crystal; theory; remark; unrelaxed W_sep [J/m^2]
a-SiO₂/FeTi interface; ML-DFT (r2SCAN); a learned potential made the glass; 2.52